Every entry in this file is a machine-learned estimate of what the listed functional would return, not a calculated or measured result. Some random noise has been added.

Density functional theory with ML-r²SCAN puts the minimum segregation energy (interface minus semiconductor interior, at the most favourable site) for the Cl_i defect at the silicon(110) face beneath a layer of Nb₃Pt (relaxed from COD 1538015) (remark: an idealized interface) at about -2.7 eV.
For reference, the ML-r²SCAN interface segregation energy (referenced to the dopant inside the semiconductor, negative if the best interface site attracts it) for Sc₅Si₃ on silicon(111) with a single Fe interstitial at the interface (remark: an idealized interface) is about -2.92 eV.
ML-r²SCAN interface segregation energy for the Co_i defect at the interface of germanium(110) with an overlayer of hafnium monosilicide (remark: an idealized interface): -2.9 eV.
Density functional theory with ML-r²SCAN puts the segregation energy for one Hf atom in an interstitial position placed at the amorphous AlN₀.₁₄O₁.₂₉-on-silicon(001) interface (remark: an idealized interface; a learned potential made the glass) at -0.5 eV.
Question: For a single Zn interstitial at the iridium monosilicide/silicon(110) interface (remark: an idealized interface), what is the segregation energy (minimum dopant energy over interface sites minus its energy within the semiconductor) in ML-r²SCAN? Answer: -1.8 eV.
Result for an extra Pd atom between lattice sites at the interface that silicon(110) forms with PdCu₃ (relaxed from COD 5910109) (remark: an idealized interface), ML-r²SCAN level, segregation energy per atom (most stable interface position minus a position inside the semiconductor): -1.9 eV.
With the ML-r²SCAN functional, the segregation energy (minimum dopant energy over interface sites minus its energy within the semiconductor) for N occupying one Si site at the interface between amorphous Hf₀.₅Zr₀.₅O₁.₄₅N₀.₃₆ and silicon(001) (remark: an idealized interface; a learned potential made the glass) works out to -1.6 eV.
Checked the ML-r²SCAN interface segregation energy (referenced to the dopant inside the semiconductor, negative if the best interface site attracts it) for an interface between alpha-FeSi₂ (tetragonal) and germanium(001) containing the Nb interstitial (remark: an idealized interface) and got -3.6 eV.
ML-r²SCAN predicts the best-site segregation energy (interface minus semiconductor interior) for one N atom in an interstitial position at the SiGe(001) face beneath a layer of silver (fcc) (remark: an idealized interface) to be -0.83 eV.
What does ML-r²SCAN give for the interfacial segregation energy of a single Ga atom replacing Si at the interface between amorphous hafnium oxide and Si₃Ge(001) (remark: an idealized interface; a learned potential made the glass)? 0.16 eV.
The ML-r²SCAN result for the segregation energy of Ge substituting for Si at the buried interface of platinum (fcc)-covered silicon(110) (remark: an idealized interface) is 0.1 eV.
Estimated interface segregation energy (referenced to the dopant inside the semiconductor, negative if the best interface site attracts it) for Li at an interstitial site located at the silicon(111)/titanium aluminide (L10) boundary (remark: an idealized interface) (ML-r²SCAN): -0.69 eV.
Applied to the amorphous In₀.₈Nb₀.₂O₁.₇/silicon(001) heterointerface hosting Te substituting for Si (remark: an idealized interface; a learned potential made the glass), ML-r²SCAN gives the segregation energy per atom (most stable interface position minus a position inside the semiconductor) as -2.4 eV.
For the YAu (relaxed from COD 1510318)/silicon(110) interface with N on a host lattice site (remark: an idealized interface), the ML-r²SCAN segregation energy (final minus initial energy as the dopant leaves the semiconductor interior for the best interface site) is -3.8 eV.
Q: What is the ML-r²SCAN segregation energy (best interface site versus semiconductor bulk, negative values favour pile-up) for the As-on-Si substitution at the interface of Zr₅Ge₃ on SiGe(110) (remark: an idealized interface)? A: -1.7 eV.
Result for the Al interstitial at the plane of contact between YIr₂ (relaxed from COD 2310885) and germanium(110) (remark: an idealized interface), ML-r²SCAN level, minimum segregation energy (interface minus semiconductor interior, at the most favourable site): -3.6 eV.
